Machine-learning estimates for known or invented materials.

BiCsO₂(001) surface [Pnma] / ML-r2SCAN+D4 / ionization energy 4.43 eV
CdAl2SiAs4 [I-4] / ML-DD-RSH-CAM with spin-orbit coupling / estimated electronic band gap 2.01 eV
CuScO₂ [R-3m], cobalt at the scandium position (CoSc) / ML-HSE06 (remark: further charges may be stable) / E(−1/0) - E_VBM 0.69 eV
K dissolved in Ni at 700 K / ML-r2SCAN / ΔG_seg at grain boundaries -1.99 eV